Within ML-r2SCAN with HSE06 band edges, interstitial lutetium in InLu3O6 (P2/c, monoclinic) (at the allowed chemical potentials that minimize its formation energy) (remark: further charges may be stable) is found to have a formation energy with Fermi level in mid gap of 3.77 eV.

Within ML-r2SCAN with HSE06 band edges, an antimony-on-aluminum antisite in AlMg2P4Sb (I-4, tetragonal) (at the allowed chemical potentials that minimize its formation energy) (remark: further charges may be stable) is found to have a formation energy with Fermi level in mid gap of 1.32 eV.

Within ML-r2SCAN+rVV10 with HSE06 band edges, a mercury-on-zinc antisite in ordered Hg0.5Zn0.5Te (P3m1, trigonal) (at the allowed chemical potentials that minimize its formation energy) (remark: further charges may be stable) is found to have a formation energy with Fermi level in mid gap of -0.01 eV.

Within ML-r2SCAN+rVV10 with HSE06 band edges, substitutional magnesium on the sulfur site in AsS3Sn (R-3, rhombohedral) (at the allowed chemical potentials that minimize its formation energy) (remark: further charges may be stable) is found to have a formation energy with Fermi level in mid gap of 1.96 eV.

Within an ML model of the study of a defect (r2SCAN, against HSE06's band edges), interstitial carbon in C2LuO6Tl (C2/c, monoclinic) (remark: further charges may be stable) is found to have a defect's formation energy in mid-gap, under the growth that favours it of 4.55 eV.

The zinc interstitial in BeN2Si (Pca2_1, orthorhombic) was studied in an ML model of the study of a defect (r2SCAN, against HSE06's band edges) (remark: further charges may be stable), where its defect's formation energy in mid-gap, under the growth that favours it equals 7.02 eV.

Substitutional tin on the indium site in AgAsIn2S2 (I-4m2, tetragonal) (at the allowed chemical potentials that minimize its formation energy) was studied in ML-r2SCAN+rVV10 with HSE06 band edges (remark: further charges may be stable), where its formation energy with Fermi level in mid gap equals 0.16 eV.

Substitutional tin on the selenium site in Se2W (P6_3/mmc, hexagonal) was studied in an ML model of the study of a defect (r2SCAN+rVV10, against HSE06's band edges) (remark: further charges may be stable), where its defect's formation energy in mid-gap, under the growth that favours it equals 2.29 eV.

N on O's site in CaNb2O4 (Pbcm) (in the growth that favours it most) was studied in ML-r2SCAN with HSE06 band edges (remark: further charges may be stable), where its formation energy with Fermi level in mid gap equals 0.11 eV.

Within ML-r2SCAN with HSE06 band edges, substitutional palladium on the tin site in BiHfLuPt2Sn (P-4m2, tetragonal) (at the allowed chemical potentials that minimize its formation energy) (remark: further charges may be stable) is found to have a formation energy with Fermi level in mid gap of 2.64 eV.

Within ML-r2SCAN with HSE06 band edges, substitutional hafnium on the phosphorus site in CeFe4P12 (Im-3, cubic) (at the allowed chemical potentials that minimize its formation energy) (remark: further charges may be stable) is found to have a formation energy with Fermi level in mid gap of 3.27 eV.

F on Te's site in Zn4Te3Se (P-43m) (in the growth that favours it most) was studied in ML-r2SCAN+rVV10 with HSE06 band edges (remark: further charges may be stable), where its formation energy with Fermi level in mid gap equals 1.65 eV.

Interstitial H in Ca3La4O9 (R3) was studied in an ML model of the study of a defect (r2SCAN, against HSE06's band edges) (remark: further charges may be stable), where its defect's formation energy in mid-gap, under the growth that favours it equals 0.48 eV.

Interstitial H in CuGaTe2 (I-42d) was studied in an ML model of the study of a defect (r2SCAN, against HSE06's band edges) (remark: further charges may be stable), where its defect's formation energy in mid-gap, under the growth that favours it equals 1.92 eV.

Within ML-r2SCAN with HSE06 band edges, a vacancy on the barium sublattice in cubic perovskite BaCeO3 (at the allowed chemical potentials that minimize its formation energy) (remark: further charges may be stable) is found to have a formation energy with Fermi level in mid gap of 0.95 eV.

S on Ba's site in Ba2GeTe2S2 (P21/m) (in the growth that favours it most) was studied in ML-r2SCAN with HSE06 band edges (remark: further charges may be stable), where its formation energy with Fermi level in mid gap equals 1.94 eV.

Within ML-r2SCAN+rVV10 with HSE06 band edges, a vacancy on the indium sublattice in InLaSe3 (Cmc2_1, orthorhombic) (at the allowed chemical potentials that minimize its formation energy) (remark: further charges may be stable) is found to have a formation energy with Fermi level in mid gap of 1.80 eV.

Within ML-r2SCAN with HSE06 band edges, substitutional praseodymium on the terbium site in M-type O4TaTb (at the allowed chemical potentials that minimize its formation energy) (remark: further charges may be stable) is found to have a formation energy with Fermi level in mid gap of 0.17 eV.

P on Na's site in Na3AlP2 (Ibam) (in the growth that favours it most) was studied in ML-r2SCAN with HSE06 band edges (remark: further charges may be stable), where its formation energy with Fermi level in mid gap equals 1.71 eV.

Substitutional aluminum on the beryllium site in chalcopyrite BeP2Sn (at the allowed chemical potentials that minimize its formation energy) was studied in ML-r2SCAN with HSE06 band edges (remark: further charges may be stable), where its formation energy with Fermi level in mid gap equals 0.17 eV.

Within an ML model of the study of a defect (r2SCAN, against HSE06's band edges), the gallium interstitial in Ge3H (P-4m2, tetragonal) (remark: further charges may be stable) is found to have a defect's formation energy in mid-gap, under the growth that favours it of 2.51 eV.

Within ML-r2SCAN+rVV10 with HSE06 band edges, substitutional copper on the magnesium site in ordered Mg0.5Hg0.25Zn0.25Se (I-42m, tetragonal) (at the allowed chemical potentials that minimize its formation energy) (remark: further charges may be stable) is found to have a formation energy with Fermi level in mid gap of 0.47 eV.

Within ML-r2SCAN with HSE06 band edges, a zinc-on-phosphorus antisite in BaP14Zn (Pnma, orthorhombic) (at the allowed chemical potentials that minimize its formation energy) (remark: further charges may be stable) is found to have a formation energy with Fermi level in mid gap of 1.60 eV.

The hydrogen interstitial in ordered Ga0.75Al0.25N (Cm, monoclinic) (at the allowed chemical potentials that minimize its formation energy) was studied in ML-r2SCAN with HSE06 band edges (remark: further charges may be stable), where its formation energy with Fermi level in mid gap equals 2.00 eV.

Within an ML model of the study of a defect (r2SCAN, against HSE06's band edges), substitutional germanium on the aluminum site in Al14Ca11O32 (C2, monoclinic) (remark: further charges may be stable) is found to have a defect's formation energy in mid-gap, under the growth that favours it of -0.19 eV.

Within ML-r2SCAN with HSE06 band edges, substitutional gold on the zinc site in ordered ZnSe0.75S0.25 (P-43m, cubic) (at the allowed chemical potentials that minimize its formation energy) (remark: further charges may be stable) is found to have a formation energy with Fermi level in mid gap of 0.82 eV.

Within an ML model of the study of a defect (r2SCAN, against HSE06's band edges), interstitial Cu in BaO (Fm-3m) (remark: further charges may be stable) is found to have a defect's formation energy in mid-gap, under the growth that favours it of 2.26 eV.

Within ML-r2SCAN+rVV10 with HSE06 band edges, an aluminum-on-gallium antisite in AlAs3Ga2 (Cc, monoclinic) (at the allowed chemical potentials that minimize its formation energy) (remark: further charges may be stable) is found to have a formation energy with Fermi level in mid gap of -0.01 eV.

Substitutional sulfur on the fluorine site in CaFN4PY2 (I4/mcm, tetragonal) (at the allowed chemical potentials that minimize its formation energy) was studied in ML-r2SCAN with HSE06 band edges (remark: further charges may be stable), where its formation energy with Fermi level in mid gap equals 2.80 eV.

Substitutional fluorine on the selenium site in O2ScSeY (P2_1/m, monoclinic) (at the allowed chemical potentials that minimize its formation energy) was studied in ML-r2SCAN with HSE06 band edges (remark: further charges may be stable), where its formation energy with Fermi level in mid gap equals 0.85 eV.

An aluminum-on-oxygen antisite in Al4Ca3O21Sc8 (Pmn2_1, orthorhombic) (at the allowed chemical potentials that minimize its formation energy) was studied in ML-r2SCAN with HSE06 band edges (remark: further charges may be stable), where its formation energy with Fermi level in mid gap equals 1.42 eV.

Within an ML model of the study of a defect (r2SCAN+rVV10, against HSE06's band edges), the silver interstitial in Ga2O3 (P2_1, monoclinic) (remark: further charges may be stable) is found to have a defect's formation energy in mid-gap, under the growth that favours it of 3.33 eV.